Estimated by a model fitted to DFT

Ho (10-10) covered by NiB (010) by ML-predicted r2SCAN+rVV10 => interfacial work of separation 3.42 J/m2
Ag3AsS4 (010) covered by NiGe (101) by ML-predicted r2SCAN+rVV10 (remark: this method failed a lab check: work of separation) => interfacial work of separation 1.55 J/m2
P4/mcc NbTe4(111) on Fd-3m LaRu2(111) by ML-predicted r2SCAN+rVV10 => interfacial work of separation 2.36 J/m2
SiGe (110) covered by AlAs (110) by ML-predicted r2SCAN+rVV10 => interfacial work of separation 2.41 J/m2
Pm-3n Nb3Sn(100) on Pnnm CuSe2(010) by ML-predicted r2SCAN+rVV10 => interfacial work of separation 3.33 J/m2
ThN (100) covered by TiB2 (0001) by ML-predicted r2SCAN+rVV10 => interfacial work of separation 3.61 J/m2
YNi2 (111) covered by Pt (100) by ML-predicted r2SCAN+rVV10 => interfacial work of separation 4.68 J/m2
P-6m2 ZrTe(11-20) on Pm-3m ScPt(110) by ML-predicted r2SCAN+rVV10 => interfacial work of separation 1.8 J/m2
AlSb (100) covered by BaCeO3 (010) by ML-predicted r2SCAN+rVV10 => interfacial work of separation 1.74 J/m2
Pr (0001) covered by Ni3Ge (111) by ML-predicted r2SCAN+rVV10 => interfacial work of separation 2.97 J/m2
Ca3SnO (110) covered by Al (100) by ML-predicted r2SCAN+rVV10 (remark: this method failed a lab check: work of separation) => interfacial work of separation 1.1 J/m2
I4/mmm Pt2Si(112) on P6/mmm NdGa2(0001) by ML-predicted r2SCAN+rVV10 => interfacial work of separation 3.26 J/m2
Fm-3m Ir2P(111) on R-3m B6P(0001) by ML-predicted r2SCAN+rVV10 (remark: this method failed a lab check: work of separation) => interfacial work of separation 3.73 J/m2
Pd(001) on Ca-ended CaSnO3(010) (orthorhombic perovskite structure) by ML-predicted r2SCAN+rVV10 (remark: this method failed a lab check: a work of adhesion's change between two substrates) => interfacial work of separation 1.22 J/m2
Cu (001) on HfO2 (111) (baddeleyite type) by ML-predicted r2SCAN+rVV10 (remark: this method failed a lab check: a work of adhesion's change between two substrates) => interfacial work of separation 1.07 J/m2
MnF2 (101) covered by ScAlN2 (100) [wurtzite (11-20)] by ML-predicted r2SCAN+rVV10 => interfacial work of separation 2.57 J/m2
LiAlGe (110) covered by BaSnO3 (110) by ML-predicted r2SCAN+rVV10 => interfacial work of separation 2.11 J/m2
IrO2 (110) covered by LaPb3 (110) by ML-predicted r2SCAN+rVV10 => interfacial work of separation 2.95 J/m2
NaInS2 (10-14) covered by Rh (110) by ML-predicted r2SCAN+rVV10 (remark: this method failed a lab check: work of separation) => interfacial work of separation 2 J/m2
La(111) on ReB2(11−20) (rhenium diboride structure) by ML-predicted r2SCAN+rVV10 (remark: this method has passed no lab check, and failed one on pairs that react) => interfacial work of separation 3.58 J/m2
MgTe2 (100) covered by TiTc (100) by ML-predicted r2SCAN+rVV10 (remark: this method failed a lab check: work of separation) => interfacial work of separation 2.65 J/m2
Ce (001) on BN (110) (zinc blende type) by ML-predicted r2SCAN+rVV10 (remark: this method failed its lab check) => interfacial work of separation 1.86 J/m2
rhombohedral MoS2 (0001) covered by CdGeAs2 (110) by ML-predicted r2SCAN+rVV10 => interfacial work of separation 0.25 J/m2
Sr (111) on FeSi-structured CoSi (110) by ML-predicted r2SCAN+rVV10 (remark: this method has passed no lab check, and failed one on pairs that react) => interfacial work of separation 2.07 J/m2
P63/mcm Ti5Si3(10-10) on Im-3m Cs(110) by ML-predicted r2SCAN+rVV10 => interfacial work of separation 0.98 J/m2
As2Se3 (010) covered by TiAlN2 (001) [rock salt (100)] by ML-predicted r2SCAN+rVV10 (remark: this method failed a lab check: work of separation) => interfacial work of separation 1.05 J/m2
YCuS2 (100) covered by InGaSb2 (001) [zincblende (100)] by ML-predicted r2SCAN+rVV10 => interfacial work of separation 0.47 J/m2
Os (0001) covered by ErAs (100) by ML-predicted r2SCAN+rVV10 => interfacial work of separation 2.73 J/m2
Pt (111) covered by MgAg (111) by ML-predicted r2SCAN+rVV10 => interfacial work of separation 3.34 J/m2
Ba2BiSbO6 (0001) covered by cubic HfO2 (111) by ML-predicted r2SCAN+rVV10 => interfacial work of separation 0.43 J/m2
hexagonal Co (10-11) covered by CuAu (001) by ML-predicted r2SCAN+rVV10 => interfacial work of separation 3.55 J/m2
P42/mnm MoO2(101) on P63/mmc NiAs(10-10) by ML-predicted r2SCAN+rVV10 => interfacial work of separation 1.48 J/m2